# Learned estimates of DFT results (not simulated directly)

V₈N(100)/AlAsO₄(01-12) contact by ML-r2SCAN+rVV10 with HSE06 band edges (remark: this method failed a lab check) -> electron barrier 1.1 eV
titanium indium gold nitride Ti₄InAuN₂ (P4/nmm) by ML-DFT-r2SCAN -> phonon-limited resistivity at 300 K 39 μΩ cm
Co(0001) on Pb-ended PbTiO3(100) (tetragonal perovskite structure) by ML-r2SCAN+rVV10 with HSE06 band edges -> electron barrier 1.1 eV
barium beryllium oxide Ba₃BeO₄ (R-3c) by ML-r2SCAN+rVV10 -> shear modulus 32 GPa
crystalline NiHf on amorphous ZrO2 by ML-DFT-r2SCAN (remark: a learned potential made the glass) -> unrelaxed work of separation 4.3 J/m²
P21/m Ta2Se3(10-1) on P63/mmc WS2(0001) by ML-r2SCAN+rVV10 with HSE06 band edges (remark: this method failed a lab check) -> electron barrier 0.7 eV
Zn₂CuNi₂OF₇ (Fd-3m) by ML-r2SCAN+U -> hole mass 10 m_e
BaB2SnSe6 (P1) by ML-r2SCAN and r2SCAN+rVV10 -> electronic permittivity 7.0
intermetallic Pt₂Al (Pnma), neutral aluminum vacancy, Al-rich by ML-DFT-r2SCAN -> formation energy 3.1 eV
TmAgS2 (P-421m) by ML-r2SCAN+rVV10 -> hole mass 0.7 m_e
amorphous LaTiHfOx (La:Ti:Hf = 44:33:23) by ML-r2SCAN with HSE06's shift (remark: a learned potential made the glass; this method failed a lab check) -> estimated Tauc gap 4.6 eV
amorphous SnGaZnOx (Sn:Ga:Zn = 49:29:22) by ML-DFT-r2SCAN (remark: a learned potential made the glass) -> static dielectric constant 14
C8H16Br2S2Se (C2/c) by ML-r2SCAN+rVV10 -> hole mass 7 m_e
strontium copper palladium oxide Sr₇Cu₁₆PdO₂₄ (P1) by ML-r2SCAN+U -> shear modulus 43 GPa
intermetallic HoY₄Ag (F-43m), (1 0 0) surface plane by ML-DFT-r2SCAN -> surface energy 1.1 J/m²
Ba₂Ca₂BiSbO (I4mm) by ML-r2SCAN and r2SCAN+rVV10 -> static dielectric constant 20
single-layer HfSe₂/HfSiS interface by ML-r2SCAN+rVV10 with HSE06 band edges (remark: this method failed a lab check) -> electron barrier 0.2 eV
LaCu₂(10-11) deposited on CoAl(110), fit 2 by ML-r2SCAN+rVV10 (remark: this method failed a lab check) -> work of separation 2.9 J/m²
Mg₂(BO₃)F (Pnma), indium substitutional on boron by ML-DFT-HSE06 (remark: further charges may be stable) -> transition level above valence band (0/-1) 4.7 eV
β-Al1.5Ga0.5O3/β-Al0.75Ga1.25O3 on β-Ga2O3(001) by an ML model of a dielectric-dependent hybrid + spin-orbit coupling (remark: this method failed a lab check) -> electron barrier from the first layer into the second -0.6 eV
ordered In₀.₈₇₅Al₀.₁₂₅As (F-43m), arsenic vacancy by ML-DFT-HSE06 (remark: further charges may be stable) -> transition level above valence band (+1/0) 0.7 eV
V3Nb on amorphous SiO2 by ML-DFT-r2SCAN (remark: a learned potential made the glass; this method failed a lab check) -> effective work function 3.9 eV
In₀.₉₃₇₅Ga₀.₀₆₂₅P/InAs₀.₃₇₅P₀.₆₂₅ heterojunction, coherently strained to (001)-oriented GaSb by ML-HSE06 + spin-orbit coupling (remark: this method failed a lab check) -> hole barrier from the first layer into the second -0.1 eV
zinc gold fluoride ZnAuF₅ (P-1), at 300 K by ML-DFT-r2SCAN -> isotopically pure lattice thermal conductivity 2.4 W/(m K)